{"formula": "InP/Al0.4375Ga0.5625As0.0625Sb0.9375 on InP(001)", "xc": "ML-HSE06 with spin–orbit coupling", "estimated band gap Eg of Al₀.₄₃₇₅Ga₀.₅₆₂₅As₀.₀₆₂₅Sb₀.₉₃₇₅ [eV]": 0.97}
{"formula": "InₓAl₁₋ₓSb (x = 0.4375)/CdSe₁₋ₓTeₓ (x = 0.25) heterojunction grown on GaSb(001)", "xc": "ML-HSE06 with spin–orbit coupling", "estimated band gap Eg of CdSe₀.₇₅Te₀.₂₅ [eV]": 1.11}
{"formula": "InₓGa₁₋ₓSb (x = 0.1875)/InₓAl₁₋ₓAs (x = 0.3125) heterojunction grown on In₀.₁₂₅Al₀.₈₇₅Sb(001)", "xc": "ML-HSE06 with spin–orbit coupling", "estimated band gap Eg of In₀.₃₁₂₅Al₀.₆₈₇₅As [eV]": 0.77}
{"formula": "MgS₁₋ₓSeₓ (x = 0.1875)/In₀.₁₂₅Al₀.₁₈₇₅Ga₀.₆₈₇₅As heterojunction grown on AlP₀.₉₃₇₅Sb₀.₀₆₂₅(001)", "xc": "ML-HSE06 with spin–orbit coupling", "estimated band gap Eg of In₀.₁₂₅Al₀.₁₈₇₅Ga₀.₆₈₇₅As [eV]": 1.46}
{"formula": "GaAs0.3125Sb0.6875/In0.25Ga0.75As on InAs0.375P0.625(001)", "xc": "ML-HSE06 with spin–orbit coupling", "estimated band gap Eg of In₀.₂₅Ga₀.₇₅As [eV]": 0.457}
{"formula": "InₓGa₁₋ₓAs (x = 0.6875)/MgS₁₋ₓTeₓ (x = 0.5) heterojunction grown on GaSb(001)", "xc": "ML-HSE06 with spin–orbit coupling", "estimated band gap Eg of MgS₀.₅Te₀.₅ [eV]": 2.84}
{"formula": "GaSb/Al₀.₆₂₅Ga₀.₃₇₅As₀.₄₃₇₅Sb₀.₅₆₂₅ heterojunction grown on InP(001)", "xc": "ML-HSE06 with spin–orbit coupling", "estimated band gap Eg of Al₀.₆₂₅Ga₀.₃₇₅As₀.₄₃₇₅Sb₀.₅₆₂₅ [eV]": 1.48}
{"formula": "InₓAl₁₋ₓAs (x = 0.8125)/In₀.₈₇₅Al₀.₁₂₅As₀.₂₅P₀.₇₅ heterojunction grown on InP(001)", "xc": "ML-HSE06 with spin–orbit coupling", "estimated band gap Eg of In₀.₈₇₅Al₀.₁₂₅As₀.₂₅P₀.₇₅ [eV]": 1.35}
{"formula": "Ge/Zn₀.₈₇₅Cd₀.₁₂₅S₀.₀₆₂₅Se₀.₉₃₇₅ heterojunction grown on Ge(110)", "xc": "ML-HSE06 with spin–orbit coupling", "estimated band gap Eg of Zn₀.₈₇₅Cd₀.₁₂₅S₀.₀₆₂₅Se₀.₉₃₇₅ [eV]": 2.19}
{"formula": "Si₀.₂₅Ge₀.₆₅₆₂₅Sn₀.₀₉₃₇₅/Si₁₋ₓGeₓ (x = 0.625) heterojunction grown on Si₀.₇₁₈₇₅Ge₀.₂₈₁₂₅(001)", "xc": "ML-HSE06 with spin–orbit coupling", "estimated band gap Eg of Si₀.₃₇₅Ge₀.₆₂₅ [eV]": 0.83}
{"formula": "InAs/In₀.₆₈₇₅Al₀.₁₂₅Ga₀.₁₈₇₅As₀.₅P₀.₅ heterojunction grown on InP(001)", "xc": "ML-HSE06 with spin–orbit coupling", "estimated band gap Eg of In₀.₆₈₇₅Al₀.₁₂₅Ga₀.₁₈₇₅As₀.₅P₀.₅ [eV]": 1.17}
{"formula": "Hg₀.₃₁₂₅Cd₀.₂₅Mg₀.₄₃₇₅S₀.₆₈₇₅Se₀.₃₁₂₅/HgₓMg₁₋ₓSe (x = 0.25) heterojunction grown on InP(001)", "xc": "ML-HSE06 with spin–orbit coupling", "estimated band gap Eg of Hg₀.₂₅Mg₀.₇₅Se [eV]": 2.12}
{"formula": "In₀.₅₆₂₅Ga₀.₄₃₇₅As₀.₁₈₇₅P₀.₇₅Sb₀.₀₆₂₅/HgTe heterojunction grown on GaAs(110)", "xc": "ML-HSE06 with spin–orbit coupling", "estimated band gap Eg of HgTe [eV]": 0.128}
{"formula": "Si₁₋ₓGeₓ (x = 0.5625)/Si₀.₈₁₂₅Ge₀.₁₅₆₂₅Sn₀.₀₃₁₂₅ heterojunction grown on Si₀.₂₅Ge₀.₇₅(001)", "xc": "ML-HSE06 with spin–orbit coupling", "estimated band gap Eg of Si₀.₈₁₂₅Ge₀.₁₅₆₂₅Sn₀.₀₃₁₂₅ [eV]": 0.71}
{"formula": "Al0.1875Ga0.8125As/AlP0.9375Sb0.0625 on GaP(001)", "xc": "ML-HSE06 with spin–orbit coupling", "estimated band gap Eg of AlP₀.₉₃₇₅Sb₀.₀₆₂₅ [eV]": 1.74}
{"formula": "In₀.₁₈₇₅Al₀.₈₁₂₅As₀.₁₂₅P₀.₈₇₅/GaP heterojunction grown on Ge(110)", "xc": "ML-HSE06 with spin–orbit coupling", "estimated band gap Eg of GaP [eV]": 1.72}
{"formula": "InₓGa₁₋ₓAs (x = 0.5)/Hg₀.₁₈₇₅Zn₀.₃₇₅Mg₀.₄₃₇₅S heterojunction grown on InP(001)", "xc": "ML-HSE06 with spin–orbit coupling", "estimated band gap Eg of Hg₀.₁₈₇₅Zn₀.₃₇₅Mg₀.₄₃₇₅S [eV]": 2.37}
{"formula": "In₀.₁₂₅Al₀.₈₇₅As₀.₃₇₅P₀.₆₂₅/CdS heterojunction grown on GaAs(110)", "xc": "ML-HSE06 with spin–orbit coupling", "estimated band gap Eg of CdS [eV]": 2.01}
{"formula": "AlₓGa₁₋ₓAs (x = 0.5)/GaAs₁₋ₓPₓ (x = 0.4375) heterojunction grown on GaAs(001)", "xc": "ML-HSE06 with spin–orbit coupling", "estimated band gap Eg of GaAs₀.₅₆₂₅P₀.₄₃₇₅ [eV]": 1.67}
{"formula": "Si0.65625Ge0.34375/In0.3125Ga0.6875As0.3125P0.6875 on Si0.75Ge0.25(001)", "xc": "ML-HSE06 with spin–orbit coupling", "estimated band gap Eg of In₀.₃₁₂₅Ga₀.₆₈₇₅As₀.₃₁₂₅P₀.₆₈₇₅ [eV]": 1.49}
{"formula": "Zn0.8125Mg0.1875S0.125Se0.875/In0.125Ga0.875As0.5P0.5 on InP(001)", "xc": "ML-HSE06 with spin–orbit coupling", "estimated band gap Eg of In₀.₁₂₅Ga₀.₈₇₅As₀.₅P₀.₅ [eV]": 0.99}
{"formula": "Al0.0625Ga0.9375As0.0625Sb0.9375/In0.875Ga0.125As on AlP0.25Sb0.75(001)", "xc": "ML-HSE06 with spin–orbit coupling", "estimated band gap Eg of In₀.₈₇₅Ga₀.₁₂₅As [eV]": 0.322}
{"formula": "Si₁₋ₓGeₓ (x = 0.96875)/In₀.₀₆₂₅Ga₀.₉₃₇₅P₀.₆₈₇₅Sb₀.₃₁₂₅ heterojunction grown on AlP₀.₇₅Sb₀.₂₅(001)", "xc": "ML-HSE06 with spin–orbit coupling", "estimated band gap Eg of In₀.₀₆₂₅Ga₀.₉₃₇₅P₀.₆₈₇₅Sb₀.₃₁₂₅ [eV]": 1.40}
{"formula": "CdS/Hg0.4375Zn0.5Mg0.0625Se0.8125Te0.1875 on GaAs0.5625Sb0.4375(110)", "xc": "ML-HSE06 with spin–orbit coupling", "estimated band gap Eg of Hg₀.₄₃₇₅Zn₀.₅Mg₀.₀₆₂₅Se₀.₈₁₂₅Te₀.₁₈₇₅ [eV]": 0.88}